Surrogate-model predictions

{"formula": "3C-silicon carbide", "sg": "F-43m, No. 216", "case": "vacancy-mediated lanthanum diffusion on the silicon sublattice, +3 charge state", "xc": "ML-r²SCAN", "migration barrier [eV]": 5.5}
{"formula": "Si2N2O", "sg": "Cmc21", "case": "Fe migration by the interstitial mechanism, orthorhombic, charge +3", "xc": "ML-r²SCAN", "migration barrier [eV]": 0.74}
{"formula": "C54 titanium disilicide", "sg": "Fddd, No. 70", "case": "vacancy-mediated zirconium diffusion on the silicon sublattice", "xc": "surrogate r²SCAN", "migration barrier [eV]": 1.59}
{"formula": "polar orthorhombic hafnium dioxide", "sg": "Pca21, No. 29", "case": "diffusion of interstitial copper, neutral", "xc": "surrogate HSE06", "migration barrier [eV]": 1.23}